These notes report only estimates from a machine-learned model of what the named methods would give, not calculations or measurements. Some random noise has been added.

Surrogate r2SCAN segregation energy per dopant atom for Ti3Cu4 (relaxed from COD 1525233) on Ge(001) with a single C interstitial at the interface (remark: an idealized interface): about -4.59 eV.
With the surrogate HSE06 functional, the interstitial-to-cluster binding energy for an interstitial Pt atom attached to the S2V cluster in germanium (remark: all defects neutral) works out to about 2.50 eV.
[surrogate r2SCAN] The segregation energy (negative when the best interface site is more stable than a site inside the semiconductor) for the La3In/Si(001) heterointerface hosting Cr at an interstitial site (remark: an idealized interface) is -2.10 eV.
Turning to the nearest-neighbour configuration of the C_N substitutional defect and Zn substituting for Ga in wurtzite GaN (remark: all defects neutral), the surrogate HSE06 defect-pair binding energy amounts to 0.8 eV.
Result for Au(001) on TaN-ended ε-Fe2N-type Ta2N(10-11) with F at a coverage of 1.12 ML between them (remark: not checked against measurements), surrogate r2SCAN level, relaxed work of separation (impurity left on the energetically preferred surface): 0.1 J/m2.
